These calculated values have been blurred a little, so none is exact

approximate HSE run on wurtzite AlN in P63mc, Li on Al's site next to Mg on Al's site finished: charge-state transition level (0/−1) under the CBM = 4.57 eV